Estimates, from a fitted model

# ML-estimated band gap [eV]; ML-estimated thermal conductivity [W/(m K)]; ML-estimated shear modulus [gigapascals]; ML-estimated volume per atom [Å³]; ML-estimated formation enthalpy [eV/atom]
Ru0.95Ge0.05S1.9 1.41 16.0 124 14.80 -0.69
BaEuSnS4 2.10 1.06 18.3 27.6 -1.69
YLiSe2 2.86 2.56 26.4 23.3 -1.93
Ni2BO3F 4.09 5.8 63 9.69 -2.00
InSBr (indium thiobromide) 3.02 1.79 12.5 27.1 -0.90
Sn0.67Co0.33O2 1.77 13.5 83 11.12 -1.62
Na6Sn2W6O25 3.89 1.61 28.6 13.66 -2.22
Na2AgSb0.06As0.94 1.02 1.08 14.9 23.4 -0.40
CsSm(CO3)2 5.65 1.33 22.0 14.92 -2.39
Sn0.13TePb0.87 0.18 1.57 23.7 32.9 -0.36
tetragonal FNbSrTe (space group P4/nmm) 0.86 2.25 30.6 22.0 -2.11
Dy0.6Tm0.4FeO3 1.90 3.80 84 11.34 -2.85
CsCo0.2Pb1.8Br5 2.94 0.296 6.7 34.2 -1.23
Ag2SrSnS4 1.59 0.63 15.8 23.6 -0.86
Ba2Se2Te2Ti 0.57 0.55 17.1 32.1 -1.70
Sr0.75Ba1.25YTaO6 4.60 2.16 76 14.79 -3.50
Ba(LaSe2)2 2.19 1.07 27.4 28.6 -2.31
Ba2O8Ru3 0.28 2.66 38.6 14.18 -1.87
NaTa3Se8 0.65 1.52 17.7 23.5 -0.87
ZnSiAg2Se3.02S0.98 2.48 0.366 18.1 22.9 -0.51
K5EuSe2O8 2.76 1.61 17.8 18.52 -2.00
GaSe0.72Te0.28 1.81 7.6 18.3 25.8 -0.75
BaPrAgS3 2.45 0.99 28.4 25.2 -1.87
InO4Sb 3.54 29.7 88 11.87 -1.81
Ba2Ti4O9F2 3.20 2.06 56 12.93 -3.47
CaAl0.9Ga0.1H5 3.82 4.07 32.2 9.94 -0.29
Ga3As2P 1.83 16.4 49.6 21.8 -0.46
NaAl3Te5 2.39 1.30 11.2 31.0 -0.71
V0.08Mg1.92Ge 0.63 3.62 43.3 21.1 -0.33
Rb2Zn0.5Ag0.5Bi2Se5 (space group Pnma) 0.99 0.378 14.9 30.7 -0.72
Na2TiO3 4.18 2.85 34.4 13.04 -2.68
AgH2I3O9 3.25 0.70 13.5 13.81 -0.47